Within ML-r²SCAN, largely disordered BePt on amorphous HfO2 (remark: a learned potential made the glass) is found to have an ideal work of separation with unrelaxed surfaces of 2.98 J m⁻².
amorphous SiO2/HfO2 with an oxide layer of 75% In and 25% Ti was studied in ML-r²SCAN (remark: a learned potential made the glass; this method failed a lab check; the HfO2 is largely crystalline), where its ΔVth equals -0.111 V.
BaSn2O3 (001) (Pnna) (from the bulk band edges) was studied in ML-HSE, where its ionization potential (IP) equals 4.60 eV.
Within ML-r²SCAN, Ba2MgSi2GePd4 (P3m1) is found to have a rigidity modulus of 25.8 GPa.
Within ML-r²SCAN+rVV10, HfNi4As4 (C2/m) is found to have a plasma frequency of 3.62 eV.
The (10-17) surface of Ga6B (R-3m) was studied in ML-r²SCAN, where its work function φ equals 4.27 eV.
Within ML-r²SCAN, ordered Hg0.25Zn0.75Te (10-1) (C2) is found to have an ionization potential (IP) of 5.35 eV.
Within ML-r²SCAN, an isolated Mn solute atom in fcc Rh is found to have a solution energy E_sol (elemental solute reference) of -0.84 eV.
Within ML-r²SCAN, Ba6La2Mg3Ge7 (221) (Cc) (from the bulk band edges) is found to have an ionization potential (IP) of 2.70 eV.
CaAg on top of Si (001), with Sr segregated at the interface was studied in ML-r²SCAN with HSE06 band edges (remark: this method failed a lab check), where its n-type Schottky barrier height equals 0.25 eV.
Within ML-GGA-PBEsol, Mg2W2VIn (110) (P4/mmm) is found to have a work function φ of 4.27 eV.
Within ML-r²SCAN, YTi3N4 (Cmmm) (remark: without LO-TO splitting) is found to have a highest phonon wavenumber at q = 0 (without LO–TO splitting) of 635 1/cm.